HfZr8N4 [I4/m], neutral N vacancy by ML-r2SCAN → net magnetic moment of the vacancy supercell relative to the pristine supercell 0.002 μB